# Output of a DFT surrogate for possibly hypothetical materials (not calculations)

When lithium disilicate (P2_1/c) is calculated with ML-r2SCAN, the highest polar longitudinal frequency is 1210 cm-1.
When Cs2LiLaTaC6N8 (Fm-3m) is calculated with ML-r2SCAN and HSE06, the highest polar longitudinal frequency is 2116 cm-1.
We ran ML-r2SCAN+rVV10 and r2SCAN on Co2BPSe6 (R3) and found that its highest polar longitudinal frequency is 653 cm-1.
We ran ML-r2SCAN+rVV10 and r2SCAN on MgBe4Se2S3 (Cmc2_1) and found that its highest polar longitudinal frequency is 653 cm-1.
When CsTlGeTe (Ia-3d) is calculated with ML-r2SCAN and r2SCAN+rVV10, the highest polar longitudinal frequency is 188 cm-1.
We ran ML-r2SCAN on Sr2CdO3 (Fddd) and found that its highest polar longitudinal frequency is 483 cm-1.
When Cs3Li5La10Tl2Se20 (Cc) is calculated with ML-r2SCAN and r2SCAN+rVV10, the highest polar longitudinal frequency is 365 cm-1.
We ran ML-r2SCAN on Ag3(CO3)2(C3) (Cmc2_1) and found that its highest polar longitudinal frequency is 1856 cm-1.
When GaSnAsSe (P3m1) is calculated with ML-r2SCAN and r2SCAN+rVV10, the highest polar longitudinal frequency is 264 cm-1.
When Ca5Cr3S13 (P6_3/m) is calculated with ML-r2SCAN and HSE06, the highest polar longitudinal frequency is 495 cm-1.
We ran ML-r2SCAN on Bi2Cr3O12 (C2/c) and found that its highest polar longitudinal frequency is 1043 cm-1.
We ran ML-r2SCAN and r2SCAN+rVV10 on Ba2GeCr4S10 (P4_2/mbc) and found that its highest polar longitudinal frequency is 428 cm-1.